Estimated by a model fitted to DFT

With ML-estimated r2SCAN+rVV10, we obtain for a film of ScPt(110) on tetragonal YSi2(103) an ideal work of separation (W_sep) of 2.17 J m⁻².

Calculations on a film of ScSi(111) on Hf3Al3C5(0001) with ML-estimated r2SCAN+rVV10 yield an ideal work of separation (W_sep) of 2.23 J m⁻².

With ML-estimated r2SCAN+rVV10, we obtain for a film of TbZn(110) on LiOH(001) (remark: this method failed a lab check: work of separation) an ideal work of separation (W_sep) of 0.86 J m⁻².

With ML-estimated r2SCAN+rVV10, we obtain for a film of ScS(100) on ThNi2(10-11) an ideal work of separation (W_sep) of 1.44 J m⁻².

With ML-estimated r2SCAN+rVV10, we obtain for a film of Pd3Sn(110) on Nb2Se(100) an ideal work of separation (W_sep) of 2.55 J m⁻².

With ML-estimated r2SCAN+rVV10, we obtain for R-3m Bi2Te2Se(0001) on P63/mmc BaNiO3(10-10) an ideal work of separation (W_sep) of 0.3 J m⁻².

Calculations on a film of SrNb2O6(010) on TlCl(110) with ML-estimated r2SCAN+rVV10 yield an ideal work of separation (W_sep) of 0.66 J m⁻².

With ML-estimated r2SCAN+rVV10, we obtain for a film of KI(100) on SrSe(100) an ideal work of separation (W_sep) of 0.23 J m⁻².